Surrogate-model predictions

Im-3m Mo(100) on Fm-3m Cu(111) by estimated r²SCAN+rVV10 → interfacial work of separation 3.68 J m-2
Ru(101̄1) on a hexagonal Co(101̄1) substrate by estimated r²SCAN+rVV10 → interfacial work of separation 5.01 J m-2